These calculated values have been blurred a little, so none is exact

Task: estimate the approximate HSE06 result for a single In atom replacing Ga and Fe occupying one Ga site on neighbouring sites in wurtzite GaN.
Answer: complex binding energy for total charge 0 -0.07 eV

Task: estimate the approximate HSE06 result for Te in place of one P atom beside S in place of one P atom in zinc-blende GaP (space group F-43m) (remark: the host may rearrange around S_P–Te_P(0)).
Answer: transition level above valence band (+2/0) 1.77 eV

Q: What does approximate HSE06 give for a N atom at an interstitial site beside Ta at a Hf site in m-HfO2 (remark: Ta_Hf–N_i can rearrange into a lower defect; N_i can rearrange into a lower defect)?
A: The reaction energy gain for Ta_Hf(+1) + N_i(+3) → Ta_Hf–N_i(+4) is -0.27 eV.

Q: What does approximate HSE06 give for one Hf atom in place of a host Al atom with the O monovacancy as its nearest neighbour in alpha-Al2O3 (space group R-3c)?
A: The charge-neutral pair binding energy is 2.11 eV.

Task: estimate the approximate r2SCAN result for mobile interstitial B in hcp Co.
Answer: rate-limiting migration barrier (within the (0 0 1) plane) 1.11 eV

Task: estimate the approximate HSE06 result for interstitial Li with the V_Ge defect as its nearest neighbour in diamond-cubic Ge (remark: the atom fills the vacancy).
Answer: fixed-charge binding energy (q = -2) 1.45 eV

Task: estimate the approximate HSE06 result for the Ga_In-N_O complex in bixbyite In2O3 (space group Ia-3) (remark: the host may rearrange around Ga_In–N_O(+4)).
Answer: energy of the +4/+3 transition above the valence band top 1.03 eV

Q: What does approximate HSE06 give for the Si_Al-V_La complex in rhombohedral LaAlO3 (space group R-3c)?
A: The location of ε(-1/-2) above the valence band edge is 0.78 eV.

Q: What does approximate HSE06 give for the C_O-F_O pair in monoclinic ZrO2?
A: The depth of the +5/-1 level below the CBM is 2.59 eV.

Task: estimate the approximate HSE06 result for the V_Sc-H_i pair in bixbyite Sc2O3 (remark: the host may rearrange around v_Sc–H_i(+2); the host may rearrange around v_Sc–H_i(+1)).
Answer: (+2/+1) level measured from the valence band maximum 0.08 eV

Task: estimate the approximate HSE06 result for one P atom in place of a host In atom paired with C on the P sublattice at nearest-neighbour distance in zinc-blende InP.
Answer: energy lowering upon pairing, C_P(-1) + P_In(+2) → C_P–P_In(+1) 0.98 eV

Task: estimate the approximate HSE06 result for a nearest-neighbor pair of Si on the Ga site and an In atom occupying a Ga site in beta-Ga2O3.
Answer: neutral-state association energy -0.34 eV